Learned estimates of DFT results

Fe4Mg6Hf3Ge3O24 [#2] was studied in ML-r²SCAN+U and HSE06, where its reflectance below the gap equals 0.106.